rhombohedral MnNi$_4$Al$_3$(10$\bar{1}$1) surface in R$\bar{3}$m | ML-RPBE | RPBE adsorption energy of H: -0.5 eV
monoclinic Sr$_2$CaMoO$_6$ in P2$_1$/c | ML-r²SCAN (remark: without LO-TO splitting) | highest optical phonon frequency at Γ: 785 cm^-1
trigonal As$_2$Te in P$\bar{3}$m1, As–Te exchange defect, charge: 0 | ML-r²SCAN+rVV10 | energy required to interchange two atoms on nearby lattice sites: 0.3 eV
orthorhombic Ru$_2$NbCo$_3$Si$_3$ in Pnma | ML-r²SCAN | shear modulus: 116 GPa
tetragonal Ni$_4$In$_2$N in I4/mmm, neutral point defect Va$_{Ni}$, μ_Ni at the Ni-rich limit | ML-r²SCAN | formation enthalpy: 0.1 eV
cubic Ir$_2$BGa in Fm$\bar{3}$m, neutral point defect Va$_{Ir}$, μ_Ir at the Ir-rich limit | ML-r²SCAN | formation enthalpy: -0.3 eV
amorphous zinc gallium tungsten oxide (Zn$_{0.54}$Ga$_{0.36}$W$_{0.1}$O$_{1.38}$) | ML-r²SCAN+rVV10 (remark: a learned potential made the glass) | Young's modulus: 86 GPa
rhombohedral AlZr$_4$S$_8$ in R$\bar{3}$m | ML-r²SCAN | shear modulus: 41 GPa